Estimated by a model fitted to DFT

Ibam Ba2ZnAs2(010) on I-42d CuInSe2(110) / ML-r²SCAN+rVV10 / interfacial work of separation: 0.7 J m-2